Surrogate-model predictions

Compound & Symmetry & Case & Method & E$_{bind}$ (Cd$_\text{Hf}^{-2}$ + Si$_\text{Hf}^{0}$ → (Cd$_\text{Hf}$-Si$_\text{Hf}$)$^{-2}$, energy cost of separating the pair) [eV] \\
\hline
HfO$_{2}$ & Pca2$_{1}$ & Cd-Si pair (Cd$_\text{Hf}$–Si$_\text{Hf}$) & ML-estimated HSE06 & 0.54 \\